Estimates, from a fitted model

For each compound: ML-estimated atomic volume Ω [Å³]; ML-estimated formation energy [eV per atom]; ML-estimated Young modulus [GPa]; ML-estimated highest phonon frequency [meV]
Ba0.96Pb0.04NbF7: 14.5, -3.61, 56, 83
Cl1 Cs6 S34 Y21: 27, -2.30, 65, 45
Cs2 Mn3 O14 P4: 14.9, -2.53, 61, 150
Cd2 Na3 S4: 23, -1.03, 42, 41
H4AuC6Se2NCl4: 16.6, -0.05, 13, 380
Br4 Ca1 La1 (C2/c): 32, -2.25, 29, 26
Ba3 Ge4 Nb6 O26 (P-62m): 14.2, -2.71, 140, 120
TmSO4Cl: 16.1, -2.46, 64, 150